A fitted model's guesses for materials that may not exist (not simulated directly).

monoclinic C₅H₇ClNO₄PZn in P2₁/c | ML-r²SCAN+rVV10 | estimated volume deformation potential of the minimum direct band gap: 0.23 eV